Rough figures, taken from calculations and perturbed at random

We ran approximate HSE06 on As_Ge-S_Ge in diamond-cubic germanium and found that its E_b for (As_Ge–S_Ge)⁺¹ from As_Ge⁺¹ + S_Ge⁰ (energy released on pairing) is 0.94 eV.

When Mg_Si-Cu_i in low quartz (silicon dioxide) is calculated with approximate HSE06 (remark: Mg_Si–Cu_i(+1) can rearrange into a lower defect; Mg_Si–Cu_i can rearrange into a lower defect), the (+2/+1) thermodynamic transition level below the conduction band edge is 7.16 eV.